Estimated by a model fitted to DFT

crystal  functional  remark  W_sep [J/m²]
cubic CdS(100) with a monoclinic HfTe₃(001) overlayer  surrogate r2SCAN+rVV10  this method failed a lab check: work of separation  0.33
tetragonal CuAl₂(211) with a cubic ScAl₃(110) overlayer  surrogate r2SCAN+rVV10  -  2.52
trigonal La₂O₂Se(011̄1) with a monoclinic NdS₂(100) overlayer  surrogate r2SCAN+rVV10  -  1.12
Fd-3m Pd13Te3(100) on Pm-3m YPt3(100)  surrogate r2SCAN+rVV10  -  3.17
I4/mmm Pt2Si(100) on P63/mmc V2GaC(0001)  surrogate r2SCAN+rVV10  -  4.67
P-6m2 WC(11-20) on Pm-3m BaNbO3(110)  surrogate r2SCAN+rVV10  -  1.9
Fm-3m Pt(100) on Pm-3m VTc(100)  surrogate r2SCAN+rVV10  -  5.91
cubic LaN(100) with a 3C-Ag(111) overlayer  surrogate r2SCAN+rVV10  this method failed a lab check: work of separation  1.05
rhombohedral Y₆WO₁₂(112̄0) with a hexagonal Nb₄AlC₃(0001) overlayer  surrogate r2SCAN+rVV10  this method failed a lab check: work of separation  1.43
cubic GeTe(100) with a bct In(110) overlayer  surrogate r2SCAN+rVV10  this method failed a lab check: work of separation  0.62
Cmcm LaRh(010) on Pm-3n Nb3Ge(100)  surrogate r2SCAN+rVV10  -  2.47
TiN(001) on a cubic perovskite-type KMgF₃(110) substrate  surrogate r2SCAN+rVV10  this method failed a lab check: a work of adhesion's change between two substrates  0.69
Pm-3m TiIr3(100) on P63/m Nb3Te4(10-10)  surrogate r2SCAN+rVV10  -  2.55
Pnma CaZrO3(001) on P21/c Ca3WO6(10-1)  surrogate r2SCAN+rVV10  -  2.41
Fm-3m Al(100) on P6/mmm LaGa2(0001)  surrogate r2SCAN+rVV10  -  2.16
cubic GaAs(111)A with a cubic MgAg(111) overlayer  surrogate r2SCAN+rVV10  this method failed a lab check: work of separation  1.64
tetragonal LaOF(100) with a cubic ZrOS(110) overlayer  surrogate r2SCAN+rVV10  -  2.03
Cmcm Pd3Te2(110) on Pmn21 Ag3AsS4(010)  surrogate r2SCAN+rVV10  this method failed a lab check: work of separation  0.9
cubic Rb₂S(111) with a cubic ZrB₁₂(111) overlayer  surrogate r2SCAN+rVV10  this method failed a lab check: work of separation  0.63
C49 ZrSi₂(001) with a tetragonal TiAl₃(112) overlayer  surrogate r2SCAN+rVV10  -  2.73
hexagonal PbI₂(0001) [4H polytype] with a hexagonal GaS(0001) overlayer  surrogate r2SCAN+rVV10  -  0.17
I41/amd LuVO4(100) on P42/mnm TiO2(110)  surrogate r2SCAN+rVV10  -  1.49
rhombohedral MoB₂(101̄4) with a cubic TaC(100) overlayer  surrogate r2SCAN+rVV10  -  2.49
rhombohedral LiPb(112̄0) with a cubic TmAu(110) overlayer  surrogate r2SCAN+rVV10  -  1.71